Machine-learning estimates for possibly hypothetical materials:

## Mg3Mn2P2(20-1) surface in C2/m
ML-DFT-r2SCAN results
electron work function: 3.17 eV

## K4O(SO4) in P21/m, K migration by the vacancy mechanism, charge: 3, path: the easiest
ML-r2SCAN on a learned potential's paths results
Em: 0.36 eV

## amorphous Hf oxynitride with 55% N
ML-r2SCAN+rVV10 results
remark: a learned potential made the glass
Young's modulus: 167 GPa

## Rh (111) on ZrO2 (100) (polar orthorhombic hafnia structure)
ML-r2SCAN+rVV10 with HSE06 band edges results
n-type Schottky barrier: 1.97 eV

## Sb2Te3 in R-3m, interstitial F, in the growth that favours it most
ML-r2SCAN+rVV10 with HSE06 band edges results
remark: further charges may be stable
formation energy (EF = Eg/2): 0.76 eV

## BiCu2S3 in Fdd2
ML-DFT-r2SCAN results
shear modulus G: 16.4 GPa

## Al0.0625Ga0.9375As0.4375P0.5625/In0.1875Al0.75Ga0.0625As0.5625P0.4375 heterostructure (substrate: GaAs(001))
ML-HSE06 + SOC results
remark: this method failed a lab check
barrier height for electrons going from Al0.0625Ga0.9375As0.4375P0.5625 to In0.1875Al0.75Ga0.0625As0.5625P0.4375: -0.14 eV

## SrMgF4 in I4_1/a
ML-r2SCAN and HSE06 results
static k value: 9.5

## Rb2BiGe4As7 in P-43m
ML-r2SCAN+rVV10 results
bulk modulus B: 33.1 GPa

## NaBaAsTe3 in P-3
ML-DFT-r2SCAN results
Tr(κL)/3 of the isotopically pure material at 300 K (BTE, r2SCAN functional): 0.40 W/m·K

## MgNb2O4 in R3m
ML-r2SCAN+rVV10 results
predicted E_gap: 1.09 eV

## BaSi6 on Si(001), with segregated P
ML-r2SCAN with HSE06 band edges results
remark: this method failed a lab check
n-type Schottky barrier: 0.45 eV

## amorphous As35Ga65
an ML model of a learned potential results
ρ: 4.80 g/cm3

## Ga4SiTe4 in I-4
ML-HSEsol results
static k value: 12.3

## SmInO3 in Pnma, (201) surface
ML-r2SCAN+rVV10 results
surface energy per unit area: 1.59 J m-2

## Na2AcPuO6 in P2_1/c
ML-r2SCAN+U and HSE06 results
static k value: 16.3